Compound  Symmetry  Case  Functional  Remark  Ionization potential [eV]
CaSn3O8(121) surface  P4_2/m  -  ML-DFT-r2SCAN  -  6.68
TiSnO4(010) surface  Cmmm  -  ML-r²SCAN+rVV10  -  7.57
CaLa2Se4(001) surface  Pnma  -  ML-DFT-r2SCAN  -  5.85
AcGa2O3F3(20-21) surface  P-6m2  -  ML-DFT-r2SCAN  -  6.69
Li2MgHf2N4(10-14) surface  R-3m  -  ML-DFT-r2SCAN  -  3.89
NaI2Cl  Pnma  (101) surface  ML-r²SCAN+rVV10  -  6.23
YCrO3  C2/m  (100) surface  ML-DFT-r2SCAN  -  4.36
Te2S3(010) surface  Cm  -  ML-r²SCAN+rVV10  -  5.38
CsIn5Po8(001) surface  P2  -  ML-r²SCAN+rVV10  -  3.17
Pb4Nd2O7  P-1  (1-20) surface  ML-DFT-r2SCAN  4f levels left out  4.86
Gd5Lu3O12(0001) surface  R-3  -  ML-DFT-r2SCAN  -  4.49
RbGaTe2(10-14) surface  R-3m  -  ML-DFT-r2SCAN  -  4.49
CaZrS3(02-21) surface  R-3  -  ML-DFT-r2SCAN  -  6.09
Ca2BiV3O11(001) surface  P-1  -  ML-r²SCAN+U  -  6.94
Ga4SnO7(010) surface  Pc  -  ML-DFT-r2SCAN  -  6.46
Mg2GeO4(100) surface  Fd-3m  -  ML-DFT-r2SCAN  -  7.86
CoSnNbO6(10-10) surface  P-31c  -  ML-DFT-r2SCAN  -  6.62
Be2GeSiAs4(114) surface  P-4m2  -  ML-DFT-r2SCAN  -  5.25
VNbO2N2(100) surface  P2_1  -  ML-DFT-r2SCAN  -  7.06
Mn2Bi4SeS7(101) surface  I-4  -  ML-r²SCAN+rVV10  -  5.28
FrRb2As(331) surface  Fm-3m  -  ML-r²SCAN+rVV10  -  1.67
CuNpO2(TeO3)2(110) surface  P-1  -  ML-r²SCAN+rVV10  -  6.23
KCuO2(10-1) surface  C2/m  -  ML-DFT-PBEsol  -  4.60
ScAlN2(110) surface  Pmc2_1  -  ML-DFT-r2SCAN  -  4.52
KNaSi4Ni4O13(001) surface  P-1  -  ML-r²SCAN+U  -  4.71
Na3IO4  Pmn21  (100) surface  ML-DFT-r2SCAN  -  4.87
BaNb2MoO6(112) surface  Cmcm  -  ML-DFT-r2SCAN  -  3.33
Y2Mg7Cd6Te2P12(101) surface  P1  -  ML-r²SCAN+rVV10  -  4.52
Cd4ZnS5(112) surface  I4/mmm  -  ML-DFT-r2SCAN  -  5.72
Cs4MgBeSn2S8(010) surface  P-1  -  ML-r²SCAN+rVV10  -  4.43
VS5  P-1  (010) surface  ML-r²SCAN+rVV10  -  5.22
MgGa2N2(01-12) surface  R-3m  -  ML-DFT-r2SCAN  -  3.91